Formula  Symmetry  System  Method  Formation energy [eV]
Ba₂LuZrHO₅  Pmma, #51  neutral O vacancy, O-rich  ML-r2SCAN  6.40
Zn7Be8RuS16  P1  neutral S vacancy, S-rich  ML-r²SCAN+rVV10  3.50
La₆PdSb₂  P6̄2m, #189  neutral La vacancy, La-rich  ML-r²SCAN+rVV10  1.57
Ta₄C₃N  Pm3̄m, #221  neutral C vacancy, C-rich  ML-r2SCAN  0.05
Al2Fe4Pd3  I4/mmm  neutral Pd vacancy, Pd-rich  ML-r²SCAN+rVV10  1.69
SnHfO₄  P2/c, #13  neutral O vacancy, O-rich  ML-r2SCAN  4.72
FeNi₃Si₄  R3, #146  neutral Ni vacancy, Ni-rich  ML-r2SCAN  1.19
Sm₃Ag₃Sb₄  I4̄3d, #220  neutral Ag vacancy, Ag-rich  ML-r²SCAN+rVV10  0.50
Li2Si2O5  Pbcm  neutral Si vacancy, Si-rich  ML-r2SCAN  13.37
Co2CuAl3  P4/mmm  neutral Cu vacancy, Cu-rich  ML-r2SCAN  0.58
Y₃Pt₂Ga₉  Immm, #71  neutral Y vacancy, Y-rich  ML-r2SCAN  3.08
Li₇Nb₈O₂₄  R3, #146  neutral O vacancy, O-rich  ML-r2SCAN  -0.25
C5H9O4PS  Pna21  neutral P vacancy, P-rich  ML-r2SCAN  6.16
BaLiS₃  P2₁/c, #14  neutral Li vacancy, Li-rich  ML-r2SCAN  3.03
Al4Ga2As6WAu2O3  P1  neutral O vacancy, O-rich  ML-r2SCAN  5.43
Li₂PbPaBr₈  P1̄, #2  neutral Br vacancy, Br-rich  ML-r²SCAN+rVV10  3.01
Nb₂MgC  P6₃/mmc, #194  neutral Mg vacancy, Mg-rich  ML-r2SCAN  2.38
La₃WO₇  P2₁2₁2₁, #19  neutral O vacancy, O-rich  ML-r²SCAN+U  5.45
NaZr₃N₃H  P2, #3  neutral N vacancy, N-rich  ML-r2SCAN  3.78
SmRh₂Ge₂  P4/nmm, #129  neutral Rh vacancy, Rh-rich  ML-r2SCAN  1.61
SSe  P1, #1  neutral S vacancy, S-rich  ML-r²SCAN+rVV10  0.70
Cu₂SnSeS₂  Cmc2₁, #36  neutral S vacancy, S-rich  ML-r²SCAN+rVV10  1.42
Ti₂Ir  I4/mmm, #139  neutral Ir vacancy, Ir-rich  ML-r2SCAN  3.23
Ga2Rb5N3  R-3m  neutral N vacancy, N-rich  ML-r2SCAN  1.00
Y₆MgSbN₃  I2₁2₁2₁, #24  neutral N vacancy, N-rich  ML-r2SCAN  4.33
Li2ZnHf2N4  P3m1  neutral N vacancy, N-rich  ML-r2SCAN  3.38
Sc₂GeS  R3̄m, #166  neutral S vacancy, S-rich  ML-r2SCAN  4.96
Ti₁₃V₉Ni₁₆Mo₆N₁₂  I4/mmm, #139  neutral Ni vacancy, Ni-rich  ML-r2SCAN  0.97
Ba7Nb6O21  R-3  neutral Ba vacancy, Ba-rich  ML-r2SCAN  3.25
CaAg2  I4/mmm  neutral Ag vacancy, Ag-rich  ML-r2SCAN  0.52
sodium metazirconate (Na₂ZrO₃)  Cmc2₁, #36  neutral O vacancy, O-rich  ML-r2SCAN  6.34
Nb2ZnN  P63/mmc  neutral N vacancy, N-rich  ML-r2SCAN  3.36